Estimated by a model fitted to DFT

Calculations on Fd-3m Ti2C(110) on I4/mmm Gd2BiO2(103) with ML-r2SCAN+rVV10 yield a work of separation of 3.3 J/m². With ML-r2SCAN+rVV10, we obtain for Fm-3m DyH2(111) on Fm-3m Th(111) a work of separation of 2 J/m². Calculations on P63/mmc InGaO3(10-12) on I-42d CdSiAs2(110) with ML-r2SCAN+rVV10 yield a work of separation of 1.5 J/m². Calculations on Ibam Ba2ZnBi2(011) on P63/mmc InSe(0001) with ML-r2SCAN+rVV10 yield a work of separation of 0.4 J/m². Calculations on a tetragonal MoO2(100)/orthorhombic Y3GaO6(110) stack with ML-r2SCAN+rVV10 (remark: this method failed a lab check: work of separation) yield a work of separation of 1 J/m². With ML-r2SCAN+rVV10, we obtain for a tetragonal Ga2AsP(001) [zincblende (100)]/TiO2(112) [I41/amd] stack a work of separation of 0.7 J/m². Calculations on a hexagonal TaS2(0001)/hexagonal Ti2AlN(0001) stack with ML-r2SCAN+rVV10 yield a work of separation of 3.3 J/m². Calculations on a rhombohedral KSmS2(10-14)/cubic CsF(100) stack with ML-r2SCAN+rVV10 yield a work of separation of 0.6 J/m². Calculations on a tetragonal SrZnF4(101)/monoclinic Ag2ZnSiS4(010) stack with ML-r2SCAN+rVV10 yield a work of separation of 0.6 J/m². Calculations on Pd(001) on HfO2(100) (polar orthorhombic hafnia structure) with ML-r2SCAN+rVV10 (remark: this method failed a lab check: a work of adhesion's change between two substrates) yield a work of separation of 1.4 J/m². Calculations on an orthorhombic Nb3B4(001)/orthorhombic Co2Si(100) stack with ML-r2SCAN+rVV10 yield a work of separation of 5.9 J/m². With ML-r2SCAN+rVV10, we obtain for an orthorhombic Hf3AlN(010)/tetragonal W2B(101) stack a work of separation of 5 J/m². With ML-r2SCAN+rVV10, we obtain for a hexagonal Dy(10-10)/tetragonal TaO2(110) stack a work of separation of 3.2 J/m². With ML-r2SCAN+rVV10, we obtain for a cubic Ir(100)/cubic BeS(100) stack (remark: this method failed a lab check: work of separation) a work of separation of 2.1 J/m². Calculations on P63/m Nb3Se4(10-10) on I4/mmm In(110) with ML-r2SCAN+rVV10 yield a work of separation of 1.3 J/m². With ML-r2SCAN+rVV10, we obtain for a cubic V3Sb(100)/cubic ZnS(100) stack (remark: this method failed a lab check: work of separation) a work of separation of 2.4 J/m².